Compound & Theory & Electron barrier [eV] \\
\hline
Ag (111) deposited on TiO2-terminated cubic perovskite-type SrTiO$_{3}$ (001) & ML-r²SCAN+rVV10 with HSE06 band edges & 0.27 \\